A fitted model's guesses for possibly hypothetical materials (not first-principles results)

junction between β-(Al0.25Ga0.75)2O3 and β-Al0.5In0.25Ga1.25O3 (substrate: β-In0.5Ga1.5O3(010)) by an ML model of a dielectric-dependent hybrid + SOC (remark: this method failed a lab check) -> valence-band offset (β-Al0.5Ga1.5O3 minus β-Al0.5In0.25Ga1.25O3) 0.01 eV
NaNbO3/BiSc0.25Lu0.75O3 on SrTiO3(001) by an ML model of a dielectric-dependent hybrid + SOC (remark: this method failed a lab check) -> valence-band offset (NaNbO3 minus BiSc0.25Lu0.75O3) -1.19 eV
junction between YInO3 and Sr0.5Ca0.5Sn0.25Ti0.75O3 (substrate: La0.5Y0.5Ga0.25Sc0.75O3(001)) by an ML model of a dielectric-dependent hybrid + SOC (remark: this method failed a lab check) -> valence-band offset (YInO3 minus Sr0.5Ca0.5Sn0.25Ti0.75O3) 0.28 eV
junction between SrSn0.25Ti0.75O3 and Ba0.5Sr0.5TiO3 (substrate: Ba0.5Sr0.5HfO3(001)) by an ML model of a dielectric-dependent hybrid + SOC (remark: this method failed a lab check) -> valence-band offset (SrSn0.25Ti0.75O3 minus Ba0.5Sr0.5TiO3) -0.19 eV
junction between KTaO3 and PbSnO3 (substrate: KTa0.75Nb0.25O3(001)) by an ML model of a dielectric-dependent hybrid + SOC (remark: this method failed a lab check) -> valence-band offset (KTaO3 minus PbSnO3) -0.60 eV
junction between KTaO3 and Sr0.5Pb0.5ZrO3 (substrate: PbZrO3(001)) by an ML model of a dielectric-dependent hybrid + SOC (remark: this method failed a lab check) -> valence-band offset (KTaO3 minus Sr0.5Pb0.5ZrO3) -0.67 eV
junction between β-Al1.5In0.25Ga0.25O3 and β-AlGaO3 (substrate: β-Al0.75In0.25GaO3(010)) by an ML model of a dielectric-dependent hybrid + SOC (remark: this method failed a lab check) -> valence-band offset (β-Al1.5In0.25Ga0.25O3 minus β-AlGaO3) -0.20 eV
β-Al1.5In0.5O3/β-Al1.5Ga0.5O3 on β-Al0.5Ga1.5O3(001) by an ML model of a dielectric-dependent hybrid + SOC (remark: this method failed a lab check) -> valence-band offset (β-Al1.5In0.5O3 minus β-Al1.5Ga0.5O3) 0.12 eV
junction between β-Al0.75In0.5Ga0.75O3 and β-Ga2O3 (substrate: β-Al0.5Ga1.5O3(010)) by an ML model of a dielectric-dependent hybrid + SOC (remark: this method failed a lab check) -> valence-band offset (β-Al0.75In0.5Ga0.75O3 minus β-Ga2O3) 0.10 eV
junction between β-Al0.75In0.5Ga0.75O3 and β-AlIn0.25Ga0.75O3 (substrate: β-AlGaO3(010)) by an ML model of a dielectric-dependent hybrid + SOC (remark: this method failed a lab check) -> valence-band offset (β-Al0.75In0.5Ga0.75O3 minus β-AlIn0.25Ga0.75O3) 0.17 eV
junction between Ba0.5Ca0.5Zr0.5Hf0.5O3 and BaSnO3 (substrate: PbSnO3(001)) by an ML model of a dielectric-dependent hybrid + SOC (remark: this method failed a lab check) -> valence-band offset (Ba0.5Ca0.5Zr0.5Hf0.5O3 minus BaSnO3) 0.07 eV
PbHf0.75Sn0.25O3/Sr0.5Pb0.5Hf0.75Ge0.25O3 on CaZrO3(001) by an ML model of a dielectric-dependent hybrid + SOC (remark: this method failed a lab check) -> valence-band offset (PbHf0.75Sn0.25O3 minus Sr0.5Pb0.5Hf0.75Ge0.25O3) -0.06 eV
junction between K0.5Ag0.5TaO3 and La0.5Y0.5InO3 (substrate: SrTiO3(001)) by an ML model of a dielectric-dependent hybrid + SOC (remark: this method failed a lab check) -> valence-band offset (K0.5Ag0.5TaO3 minus La0.5Y0.5InO3) 0.12 eV
junction between Ca0.5Pb0.5ZrO3 and LaScO3 (substrate: BaHf0.25Ti0.75O3(001)) by an ML model of a dielectric-dependent hybrid + SOC (remark: this method failed a lab check) -> valence-band offset (Ca0.5Pb0.5ZrO3 minus LaScO3) 1.06 eV
junction between PbZrO3 and SrZr0.75Ti0.25O3 (substrate: LaInO3(001)) by an ML model of a dielectric-dependent hybrid + SOC (remark: this method failed a lab check) -> valence-band offset (PbZrO3 minus SrZr0.75Ti0.25O3) 1.02 eV
junction between β-(Al0.375Ga0.625)2O3 and β-Al0.5In0.5GaO3 (substrate: β-Al1.5Ga0.5O3(010)) by an ML model of a dielectric-dependent hybrid + SOC (remark: this method failed a lab check) -> valence-band offset (β-Al0.75Ga1.25O3 minus β-Al0.5In0.5GaO3) -0.29 eV